Ba2 F6 Zn1 [Cmce, orthorhombic]
functional: ML-HSE06
electronic dielectric constant: 2.4

Ba3Zn2O5 [C2/c], (001) surface
functional: ML-r2SCAN
surface energy σ: 0.7 J m-2

BiSc31O32(O2)16 [Cm]
functional: ML-HSE06
predicted VBM–CBM gap: 4.4 eV

chalcopyrite MgGeSb₂(101) surface, from the bulk band edges
functional: ML-r2SCAN+rVV10
ionization energy: 4.3 eV

amorphous Ge₃₁Se₅₉Te₁₀
functional: ML-r2SCAN+rVV10
remark: a learned potential made the glass
formation energy E_f: -0.2 eV per atom

Sr2SeS [R3m]
functional: ML-r2SCAN+rVV10
elastic shear modulus: 28 GPa

Ag3 As5 Ca5 Li2 [Pm, monoclinic]
functional: ML-r2SCAN+rVV10
average linear thermal expansivity at T = 300 K: 16 10⁻⁶/K

Bi2TeO6 [Cmce]
functional: ML-HSE06, on the structure from r2SCANh
electronic contribution to the relative permittivity at the HSE06 level: 5.1

Cd(0001)/bismite-type Bi₂O₃(1̄01) stack
functional: ML-r2SCAN+rVV10 with HSE06 band edges
Schottky barrier to the conduction band: 1.3 eV

Sc4Ge2BTe2 [P3m1]
functional: ML-r2SCAN
elastic shear modulus: 45 GPa

Li1 Mn2 O9 P2 [Pnma, orthorhombic]
functional: ML-HSE06
electronic dielectric constant: 3.7

Li1 N3 [I4/mmm, tetragonal]
functional: ML-HSE06
remark: without LO-TO splitting
highest-frequency Γ mode without LO–TO splitting: 2232 cm^-1

amorphous Zr₇₀W₂₁B₄Mo₅
functional: ML-r2SCAN
remark: a learned potential made the glass; the modulus is about 15% above a fully relaxed glass's
Young's modulus: 81 GPa

Al₀.₄₃₇₅Ga₀.₅₆₂₅As–In₀.₅Ga₀.₅As₀.₈₁₂₅P₀.₁₈₇₅ heterointerface grown on InP(001)
functional: ML-HSE06+SOC
remark: this method failed a lab check
valence-band offset (Al₀.₄₃₇₅Ga₀.₅₆₂₅As minus In₀.₅Ga₀.₅As₀.₈₁₂₅P₀.₁₈₇₅): 0.0 eV

Ru1 S2 [Pnnm, orthorhombic], absolute temperature 300 K
functional: ML-r2SCAN
isotopically pure κ_ph: 42 W/(m·K)

F7 Na3 Zn2 [I4/mmm, tetragonal]
functional: ML-HSE06
electronic dielectric constant: 2.0

Ag2 Be1 O4 Si1 [Pca2₁, orthorhombic]
functional: ML-r2SCAN
effective mass of electrons: 0.5 m_0

Ba1 I6 Mg2 [P3̄1m, trigonal]
functional: ML-HSE06
predicted VBM–CBM gap: 4.5 eV

Ru(0001)/ML PtSe₂
functional: ML-r2SCAN+rVV10
ideal work of separation (unrelaxed): 1.9 J m-2

In₀.₅Ga₀.₅As₀.₅P₀.₅–Al₀.₃₇₅Ga₀.₆₂₅As₀.₇₅Sb₀.₂₅ heterointerface grown on Ge(110)
functional: ML-HSE06+SOC
remark: this method failed a lab check
valence-band offset (In₀.₅Ga₀.₅As₀.₅P₀.₅ minus Al₀.₃₇₅Ga₀.₆₂₅As₀.₇₅Sb₀.₂₅): -0.3 eV

H3 Pt2 V2 [Pbam, orthorhombic]
functional: ML-r2SCAN
ΔH_f: -0.3 eV per atom

amorphous Co₄₈Al₃₂Pb₂₀
functional: ML-r2SCAN
remark: a learned potential made the glass
density: 7.8 g/cm³

La1 Mn1 O6 Te1 [Imm2, orthorhombic]
functional: ML-r2SCAN+U
m_h: 6 m_0

Ga8 Mg3 Pd3(100) surface [Immm, orthorhombic]
functional: ML-r2SCAN
work function Φ: 4.4 eV